# Properties predicted by machine learning for real and hypothetical materials (not simulated directly)

Co1 S6 Sb1 Sr2 in P2_12_12_1 / ML-r2SCAN+U / electron effective mass: 2.46 m_0
RbPO3 in Pnma / ML-r²SCAN / effective mass (holes): 10.1 m_0